Surrogate-model predictions

{"formula": "P-3m1 Ni2In3(01-11) on P63/mmc Cr2AlC(10-10)", "xc": "ML-estimated r2SCAN+rVV10", "interfacial work of separation [J/m²]": 1.8}